Predictions of a model fitted to DFT for known or invented materials:

Calculations on interstitial La in LaAs3O9 [Pnma] (in the growth that favours it most) with ML-r2SCAN with HSE06 band edges (remark: further charges may be stable) yield a defect formation enthalpy with the Fermi energy at midgap of 3.55 eV.
Calculations on the (0001) MnCaTeO₆ surface [#163] (from the bulk band edges) with ML-HSE06 yield an ionization energy of 6.16 eV.
Calculations on the calcium cobalt iridium arsenide CaCoIrAs₂ [#119] with ML-r2SCAN yield an estimated band gap of 0.00 eV.
Calculations on HfTe4S4Cl6 [P21] with ML-r2SCAN+rVV10 yield an effective mass of electrons of 2.25 mₑ.